# Values estimated by a neural network for possibly hypothetical materials (not first-principles results)

Task: estimate the ML-r²SCAN result for the tetragonal MoPt5Ge(111) surface [P4/mmm, No. 123].
Answer: work function φ 5.08 eV

Q: What does ML-r2SCAN+rVV10 with HSE06 band edges give for a Fm-3m CoSi2 (110) contact to C2/m MgV2O6 (001) (remark: this method failed a lab check)?
A: The barrier height Φ_Bn is 0.72 eV.

Q: What does ML-r²SCAN give for monoclinic LiZn2Ge4N7 [P21, No. 4]?
A: The ε_∞ is 5.17.

Task: estimate the ML-r2SCAN+U result for rhombohedral RbFe3(SO4)2(OH)6 [R-3m, No. 166].
Answer: m_h* 2.61 m_0

Task: estimate the ML-r2SCAN+U result for monoclinic Sr3CrTi2O9 [C2/m, No. 12].
Answer: shear modulus μ 123 GPa

Q: What does ML-r2SCAN+rVV10 give for Ni (111) in contact with Mo2C (110) (ζ-Fe2N type) (remark: this method failed a lab check)?
A: The work of interfacial separation per unit area is 4.20 J m⁻².

Task: estimate the ML model of a dielectric-dependent hybrid with spin–orbit coupling result for the junction between BiScO3 and LaGaO3 on a (001) NaNbO3 substrate (remark: this method failed a lab check).
Answer: electron barrier from BiScO3 into LaGaO3 1.16 eV

Task: estimate the ML model of a dielectric-dependent hybrid with spin–orbit coupling result for the junction between PbTiO3 and CaGeO3 on a (001) NaNbO3 substrate (remark: this method failed a lab check).
Answer: electron barrier from PbTiO3 into CaGeO3 0.11 eV

Task: estimate the ML-r2SCAN+rVV10 result for BL MnI2 (remark: this method failed a lab check).
Answer: separation work 0.198 J m⁻²

Q: What does ML-HSE give for triclinic Sr6Ca2CuCo7O24 [P1, No. 1]?
A: The estimated bandgap energy is 0.98 eV.

Q: What does ML-r2SCAN+rVV10 with HSE06 band edges give for P4/nmm Ba2OTe (001) on P42/mnm MgF2 (101), coincidence cell 2?
A: The hole barrier from Ba2OTe into MgF2 is 5.45 eV.

Q: What does ML-r²SCAN give for the tetragonal MnFeGe2(211) surface [P4/mmm, No. 123]?
A: The surface energy is 0.88 J m⁻².

Task: estimate the ML-r²SCAN result for BaI2·2H2O [C2/c].
Answer: static dielectric constant κ 8.9

Q: What does ML-r²SCAN give for the (111) surface of HfTi3O8 [P-1]?
A: The E_vac − E_VBM is 7.47 eV.

Task: estimate the ML-r2SCAN+rVV10 result for a-Si0.57B0.3Al0.13O1.785 (remark: a learned potential made the glass).
Answer: formation energy per atom -2.86 eV/atom

Q: What does ML-r²SCAN give for the AgMo/a-ZrO2 interface (remark: a learned potential made the glass; this method failed a lab check)?
A: The Φ_m,eff is 3.94 eV.

Task: estimate the ML-r2SCAN+rVV10 result for the rhombohedral Sr8Al3CoSi3Ge(01-15) surface [R3m, No. 160].
Answer: surface energy 0.75 J m⁻²

Q: What does ML-r²SCAN give for triclinic Cs4Bi2MoPtO10 [P-1, No. 2]?
A: The m_h* is 8.8 m_0.

Q: What does ML-r²SCAN give for the orthorhombic Ba2TaN3(110) surface [Cmc21, No. 36] (from the bulk band edges)?
A: The E_vac − E_VBM is 2.36 eV.

Task: estimate the ML-r2SCAN+rVV10 with HSE06 band edges result for a Pnma Co2Si (101) contact to I41/amd TiO2 (101) (remark: this method failed a lab check).
Answer: barrier height Φ_Bn 0.19 eV

Task: estimate the ML-r²SCAN result for BaTmCuS3 [Pnma] (at 300 K).
Answer: lattice contribution to thermal conductivity in the isotopically pure limit 2.44 W/m-K

Task: estimate the ML-r2SCAN with HSE06 band edges result for a magnesium substitutional on lanthanum (Mg_La) in tetragonal LaZnAsO [P4/nmm, No. 129] (remark: further charges may be stable).
Answer: (1+/0) thermodynamic transition level above the valence band edge 0.01 eV

Q: What does ML-r²SCAN give for the cubic HfMnCo4(110) surface [F-43m, No. 216]?
A: The work function φ is 4.22 eV.

Q: What does ML-r2SCAN+rVV10 with HSE06 band edges give for Sb (0001) in contact with ZrO2 (210) (polar orthorhombic hafnia structure)?
A: The barrier height Φ_Bn is 2.46 eV.